# Output of a DFT surrogate for real and hypothetical materials (not calculations)

The selenium self-interstitial (Se$_{i}$) in orthorhombic Sr$_{4}$TeSe$_{3}$ (Pmm2, no. 25) (growth conditions giving the lowest defect formation energy) was studied in ML-r²SCAN+rVV10 with HSE06 band edges (remark: further charges may be stable), where its defect formation energy at mid-gap equals 1.70 eV.

Within ML-r²SCAN+rVV10 with HSE06 band edges, the HfN (100)–ML HfSe$_{2}$ interface (remark: this method failed a lab check) is found to have an E$_{c}$ − E$_{F}$ at the interface of 0.13 eV.

Within ML-HSE06 on a learned potential's paths, barium interstitial migration in hexagonal Ba$_{3}$CaP$_{2}$O$_{9}$ (P6$_{3}$/mmc, no. 194) (ion charge: 2, path: the easiest) is found to have a migration barrier E$_{m}$ of 0.79 eV.

Within ML-DFT (r2SCAN), the (010) surface of Ti6NbZn5 (Cmmm) is found to have a surface energy per unit area of 1.86 J m⁻².

A zinc-for-magnesium substitution (Zn$_{Mg}$) in monoclinic Mg$_{2}$Ge$_{3}$O$_{8}$ (C2/m, no. 12) was studied in ML-hybrid DFT (HSE06) (remark: further charges may be stable), where its (1-/0) acceptor level above the valence band equals 5.48 eV.

Within ML-DFT (r2SCAN), melt-quenched amorphous Ti$_{25.6}$Nb$_{5.3}$Pb$_{2.3}$O$_{66.8}$ (remark: a learned potential made the glass) is found to have a total dielectric constant (electronic + ionic) of 31.5.

Within ML-r²SCAN on a learned potential's paths, germanium interstitial migration in CuAl2-type FeGe$_{2}$ (path: the easiest) is found to have a migration barrier E$_{m}$ of 0.16 eV.

Within ML-r²SCAN+rVV10, the (0001) surface of rhombohedral Bi$_{2}$GeO$_{4}$ (R$\bar{3}$m, no. 166) (from the bulk band edges) is found to have a VBM depth below vacuum of 4.57 eV.

Within ML-hybrid DFT (HSE06), tetragonal RbGdTiO$_{4}$ (P$\bar{4}$2$_{1}$m, no. 113) is found to have an electronic dielectric constant of 3.70.

Within ML-r²SCAN+rVV10, the (10$\bar{1}$0) surface of hexagonal BaNiBi (P6$_{3}$/mmc, no. 194) is found to have a surface energy per unit area of 0.77 J m⁻².

Li on Mg's site in MgZn2Te3 (Cc) was studied in ML-hybrid DFT (HSE06) (remark: further charges may be stable), where its (1-/0) acceptor level above the valence band equals 0.09 eV.

Pd6Au3In (P21/m) was studied in ML-DFT (r2SCAN), where its heat of formation equals -0.24 eV/atom.

Within ML-DFT (r2SCAN), rhombohedral La$_{9}$Al$_{5}$S$_{21}$ (R3, no. 146) is found to have an estimated band gap E$_{g}$ of 2.79 eV.

A chromium-for-titanium substitution (Cr$_{Ti}$) in monoclinic Ba$_{2}$TiS$_{4}$ (P2$_{1}$/m, no. 11) was studied in ML-hybrid DFT (HSE06) (remark: further charges may be stable), where its (1-/0) acceptor level above the valence band equals 2.10 eV.

Within ML-DFT (r2SCAN), amorphous Ta2Se74Te24 (remark: a learned potential made the glass) is found to have a total dielectric constant (electronic + ionic) of 15.7.

hexagonal ThRuGaAl$_{2}$ (P6$_{3}$/mmc, no. 194) was studied in ML-DFT (r2SCAN), where its incompressibility equals 119 GPa.